At the ML model of the study of a defect (r²SCAN, against HSE06's band edges, with one trapped carrier's self-interaction removed) level, K on Sr's site in SrO3 in Aea2 (remark: further charges may be stable) shows a mid-gap defect formation energy in the most favourable chemical-potential limit of -0.7 eV.

At the ML-r²SCANh level, Si$_{15}$O$_8$N$_{14}$ in Cmc2$_1$ (remark: without LO-TO splitting) shows a highest Γ-point phonon frequency of 1207 1/cm.

At the ML-r²SCAN+U level, the (110) surface of HfTi2O6 in Pbcn shows a valence band maximum below the vacuum level of 7.6 eV.

At the ML-r2SCAN level, Pb$_2$In$_2$Ti$_7$O$_{20}$ in R3c shows a clamped-ion permittivity ε$_∞$ computed with the r2SCAN functional of 6.6.

According to ML-r2SCAN, SnAl$_4$Sc$_4$B$_2$N$_2$ in Cmcm has a predicted E$_g$ of 0.0 eV.

At the ML-r²SCAN+rVV10 level, SrMg$_2$N$_2$ (0001) with a CuTe (001) overlayer (remark: this method failed a lab check) shows a work of separation of 0.6 J/m^2.

At the ML-HSE06 level, SrBON in P2$_1$/c shows a clamped-ion dielectric permittivity ε(∞) of 3.4.

At the ML-r2SCAN level, Pt$_6$Co$_2$V$_3$Ta in P4/mmm shows an ω$_p$ of 3.3 eV.

According to ML-r2SCAN, the a-ZrO$_2$/NiTl interface, interfacial oxygen 7 nm⁻² (remark: a learned potential made the glass) has an unrelaxed work of adhesion of 2.0 J/m^2.

At the ML-r²SCAN+rVV10 level, Ba$_4$NaGe$_3$S$_{10}$Cl in P6$_3$ shows a hole effective mass m$_h$* of 3 m0.

At the ML-r²SCAN+rVV10 level, the AlInTe$_3$ (100) surface in C2/m shows a valence band maximum below the vacuum level of 5.4 eV.

According to ML-r²SCAN+rVV10 with HSE06 band edges, a Nb (110) contact to monolayer Bi$_2$Te$_3$ (remark: this method failed a lab check) has an E$_c$ − E$_F$ at the interface of -0.6 eV.

According to ML-r2SCAN, a dilute Sc solute in Ti in P63/mmc has an enthalpy of solution from the pure element of 0.4 eV.

According to ML-r²SCAN+rVV10, melt-quenched amorphous Te-Bi-As-Sb (39 at.% Bi, 8 at.% As and 7 at.% Sb, balance Te) (remark: a learned potential made the glass) has a material density of 6.6 g/cm³.

At the ML-r²SCAN+rVV10 with HSE06 band edges level, the Zn$_2$V$_2$O$_7$ (021)/BiOF (001) heterointerface, fit 2 shows a valence band step from BiOF to Zn$_2$V$_2$O$_7$ of -0.3 eV.

According to ML-HSE06, amorphous Si75Y14La6Ti5 oxide (remark: a learned potential made the glass) has a predicted band gap (tail states included) of 5.2 eV.

At the ML-r²SCAN+rVV10 level, the Tl (0001)–KCl (001) (rock salt structure) interface (remark: this method failed a lab check) shows a work of separation of 0.2 J/m^2.

At the ML-r²SCAN+rVV10 with HSE06 band edges level, the Ga (010)–MgTiO$_3$ (10−14) (ilmenite structure) interface shows an E$_c$ − E$_F$ at the interface of 1.1 eV.

At the ML-r2SCAN level, Co3ZnGa2 in P6/mmm shows a bulk elastic modulus of 136 GPa.

At the ML-HSE06 level, the (100) surface of Ca2ThO4 in Pbam (from the bulk band edges) shows a valence band maximum below the vacuum level of 5.9 eV.

According to ML-r2SCAN, melt-quenched amorphous Nb-Ti-Zr-O (cation ratio Nb:Ti:Zr = 77:13:10) (remark: a learned potential made the glass) has a DC dielectric constant of 25.

At the ML-HSE06+SOC level, the GaAs$_{1-x}$Sb$_x$ (x = 0.75)/GaAs$_{1-x}$Sb$_x$ (x = 0.875) interface (substrate: In$_{0.3125}$Ga$_{0.6875}$As(110)) (remark: this method failed a lab check) shows a conduction band step from GaAs$_{0.25}$Sb$_{0.75}$ to GaAs$_{0.125}$Sb$_{0.875}$ of 0.0 eV.

According to ML-r2SCAN, PtMoNiPrTb in Pm has a ΔE$_f$ of -0.5 eV atom⁻¹.

At the ML-r²SCAN with HSE06 band edges level, Nb3Sn on InP(001) (remark: this method failed a lab check) shows an E$_c$ − E$_F$ at the interface of 0.4 eV.

According to ML-r2SCAN, an amorphous SiO$_2$/HfO$_2$ stack with an oxide layer whose cations are 75% beryllium and 25% cerium (remark: a learned potential made the glass; this method failed a lab check; the HfO2 is largely crystalline) has a threshold voltage shift ΔV$_{th}$ of -0.15 V.

According to ML-r2SCAN, Cu$_5$Al$_9$Sc$_3$Y$_3$ in Immm has a ρ(300 K) of 42 micro-ohm cm.

At the ML-r²SCAN+rVV10 level, melt-quenched amorphous S-La-Te (39 at.% La and 21 at.% Te, balance S) (remark: a learned potential made the glass) shows a formation energy relative to the pure elements of -1.8 eV atom⁻¹.

At the ML-r²SCAN+rVV10 level, SrRb$_7$I$_4$Br$_5$ in R-3c shows an average electron effective mass of 0.4 m0.

According to ML-r²SCAN+rVV10, NaCl in Fm-3m has a bulk elastic modulus of 29 GPa.

At the ML-HSE06 level, monoclinic As1 Br5 Sr4 in C2/m, monoclinic shows a predicted E$_g$ of 2.6 eV.

At the ML-HSEsol level, BeS in F-43m shows a predicted E$_g$ of 4.0 eV.

At the ML-r²SCAN+rVV10 level, AlS (0001) (P-6m2) with an In (101) overlayer (remark: this method failed a lab check) shows a work of separation of 0.3 J/m^2.